ML estimates for known or invented materials.

ML-r2SCAN+rVV10 with HSE06 band edges predicts that a substitutional Sc impurity at the Hf site (Sc_Hf) in Hf2TeS6 (C2/m, #12) (remark: further charges may be stable) has a (-/0) acceptor level above the valence band of 0.02 eV. ML-HSE predicts that O vacancy in SrAl(BO3)F2 (P-62c) (remark: further charges may be stable) has a (-/0) acceptor level above the valence band of 7.60 eV. ML-r2SCAN with HSE06 band edges predicts that a substitutional Li impurity at the Mg site (Li_Mg) in Mg2ZnO3 (Cmc2_1, #36) (remark: further charges may be stable) has a (-/0) acceptor level above the valence band of 1.50 eV. ML-HSE predicts that a substitutional Sb impurity at the Te site (Sb_Te) in Ag2ZnSiTe4 (I-4, #82) (remark: further charges may be stable) has a (-/0) acceptor level above the valence band of 0.52 eV. ML-r2SCAN with HSE06 band edges gives a substitutional Mn impurity at the Sr site (Mn_Sr) in Sr6YRh(BO3)6 (R-3, #148) (remark: further charges may be stable) a (-/0) acceptor level above the valence band of 4.03 eV. ML-DD-RSH-CAM gives a substitutional Sr impurity at the Zn site (Sr_Zn) in Mg2ZnP2 (P3m1, #156) (remark: further charges may be stable) a (-/0) acceptor level above the valence band of 1.93 eV. ML-HSE gives a substitutional Li impurity at the Sr site (Li_Sr) in strontium scandate (P2_1, #4) (remark: further charges may be stable) a (-/0) acceptor level above the valence band of 0.66 eV. ML-DD-RSH-CAM gives a substitutional N impurity at the Se site (N_Se) in Ba2B4Se13 (P2_1/c, #14) (remark: further charges may be stable) a (-/0) acceptor level above the valence band of 1.14 eV. ML-HSE predicts that a Te-on-Al antisite defect (Te_Al) in Al5Cu3Ni2Te10 (P2_1, #4) (remark: further charges may be stable) has a (-/0) acceptor level above the valence band of 0.61 eV. ML-r2SCAN+rVV10 with HSE06 band edges predicts that a substitutional C impurity at the Sb site (C_Sb) in antimony(III) iodide (R-3, #148) (remark: further charges may be stable) has a (-/0) acceptor level above the valence band of 0.80 eV. ML-HSE predicts that a substitutional Al impurity at the Ge site (Al_Ge) in Cu2CdGeSe2S2 (Fmm2, #42) (remark: further charges may be stable) has a (-/0) acceptor level above the valence band of 0.05 eV. ML-DD-RSH-CAM gives a substitutional F impurity at the S site (F_S) in zinc monosulfide (R3m, #160) (remark: further charges may be stable) a (-/0) acceptor level above the valence band of 3.45 eV. ML-HSE predicts that a Se vacancy (V_Se) in chalcopyrite lithium gallium diselenide (remark: further charges may be stable) has a (-/0) acceptor level above the valence band of 2.62 eV. ML-r2SCAN with HSE06 band edges predicts that Al on Si's site in Pr5Si2O8(SeO3)3F (P-1) (remark: further charges may be stable; 4f levels left out) has a (-/0) acceptor level above the valence band of 1.19 eV. ML-r2SCAN+rVV10 with HSE06 band edges predicts that a S-on-Mo antisite defect (S_Mo) in molybdenum sulfoselenide (P-6m2, #187) (remark: further charges may be stable) has a (-/0) acceptor level above the valence band of 0.85 eV. ML-r2SCAN with HSE06 band edges predicts that a substitutional Sr impurity at the Cs site (Sr_Cs) in CsCaWReO8 (P2/c, #13) (remark: further charges may be stable) has a (-/0) acceptor level above the valence band of 4.56 eV. ML-DD-RSH-CAM predicts that a substitutional C impurity at the As site (C_As) in Mg3Al6Ga2Ge7As14 (I-4, #82) (remark: further charges may be stable) has a (-/0) acceptor level above the valence band of 0.04 eV. ML-HSE gives Mg on Na's site in NaSi (C2/c) (remark: further charges may be stable) a (-/0) acceptor level above the valence band of 1.64 eV. ML-r2SCAN with HSE06 band edges predicts that a Ba-on-Sr antisite defect (Ba_Sr) in SrBa3TiN4 (I4_1/a, #88) (remark: further charges may be stable) has a (-/0) acceptor level above the valence band of 2.24 eV. ML-r2SCAN+rVV10 with HSE06 band edges predicts that an Ag vacancy (V_Ag) in CaLaAgSe3 (P2_1/m, #11) (remark: further charges may be stable) has a (-/0) acceptor level above the valence band of 0.10 eV. ML-r2SCAN with HSE06 band edges predicts that In on N's site in La2InN3 (C2/c) (remark: further charges may be stable) has a (-/0) acceptor level above the valence band of 1.78 eV. ML-HSE predicts that a substitutional Si impurity at the Sc site (Si_Sc) in ordered Sc0.125Ga0.875N (Cm, #8) (remark: further charges may be stable) has a (-/0) acceptor level above the valence band of 3.70 eV. ML-HSE gives a substitutional Sn impurity at the Bi site (Sn_Bi) in Ba2CaBi2 (Cmc2_1, #36) (remark: further charges may be stable) a (-/0) acceptor level above the valence band of 0.52 eV.